Rough figures, taken from calculations and perturbed at random

approximate HSE06 predicts that a nearest-neighbor pair of S at a N site and O at a N site in wurtzite AlN (P63mc) has a thermodynamic +2/0 level above the valence band of 4.7 eV.

approximate HSE06 predicts that a complex of the Mg_Si substitutional defect and C at an interstitial site at nearest-neighbour separation in 4H-SiC (remark: Mg_Si–C_i can rearrange into a lower defect) has a ε(-1/-2) above the valence band maximum of 2.46 eV.